Machine-learning estimates for real and hypothetical materials

Task: estimate the ML-r2SCAN result for an IrSi contact to AlGaN2(0001).
Answer: interface energy 1.52 J/m²

Task: estimate the ML-r2SCAN result for a ScIr contact to ZnO(000-1).
Answer: interface energy -2.10 J/m²

Q: What does ML-r2SCAN give for Ni on 6H-SiC(0001)?
A: The interface energy is 1.02 J/m².

Q: What does ML-r2SCAN give for ZrB12 on β-Ga2O3(100)?
A: The interface energy is 0.00 J/m².

Task: estimate the ML-r2SCAN result for a Ti3Au contact to InAlAs2(001).
Answer: interface energy 0.12 J/m²

Q: What does ML-r2SCAN give for Au2Bi on diamond(111)?
A: The interface energy is 3.76 J/m².

Task: estimate the ML-r2SCAN result for a MoP contact to AlGaSb2(001).
Answer: interface energy 1.20 J/m²

Task: estimate the ML-r2SCAN result for Eu on AlGaSb2(001).
Answer: interface energy -2.90 J/m²

Task: estimate the ML-r2SCAN result for a TaB2 contact to Si(001).
Answer: interface energy 1.42 J/m²

Task: estimate the ML-r2SCAN result for a Zr contact to InAlAs2(110).
Answer: interface energy -1.23 J/m²

Q: What does ML-r2SCAN give for PdTe on BAs(110)?
A: The interface energy is 1.03 J/m².

Task: estimate the ML-r2SCAN result for an YGa6 contact to 4H-SiC(0001).
Answer: interface energy 1.49 J/m²